Surrogate-model predictions

| Formula | Symmetry | System | Method | Remark | Result |
|---|---|---|---|---|---|
| hexagonal lanthanum(III) oxide | P-3m1 | F_O–Re_La center | ML-estimated hybrid DFT (HSE06) | shallow levels aren't counted | transition level ε(0/-1) measured from the VBM 4.49 eV |
| β-trisilicon tetranitride | - | Ge_Si–Liᵢ center | surrogate hybrid DFT (HSE06) | shallow levels aren't counted | transition level ε(-1/-3) measured from the VBM 5.68 eV |
| α-quartz silicon dioxide | P3₂21 | Cd_Si–S_O center | ML-hybrid DFT (HSE06) | shallow levels aren't counted | transition level ε(+2/+1) measured from the VBM 1.68 eV |
| CaF2 | Fm-3m | Sc on Ca's site next to interstitial Cr | ML-hybrid DFT (HSE06) | shallow levels aren't counted | transition level ε(+2/+1) measured from the VBM 5.57 eV |
| bixbyite indium sesquioxide | Ia-3 | As_O–Zr_In center | surrogate hybrid DFT (HSE06) | shallow levels aren't counted | transition level ε(+4/+2) measured from the VBM 1.17 eV |
| cubic Y2O3 | Ia-3 | interstitial N next to interstitial vanadium (V, which isn't a vacancy) | estimated hybrid DFT (HSE06) | shallow levels aren't counted | transition level ε(+2/+1) measured from the VBM 2.54 eV |
| CuAu-I ordered GaInAs₂ | P-4m2 | O_As–W_Ga center, ordered alloy | ML-hybrid DFT (HSE06) | shallow levels aren't counted | transition level ε(+2/+1) measured from the VBM 0.37 eV |
| aluminium arsenide (AlAs) | - | Coᵢ–Crᵢ center | surrogate hybrid DFT (HSE06) | shallow levels aren't counted | transition level ε(+1/0) measured from the VBM 1.92 eV |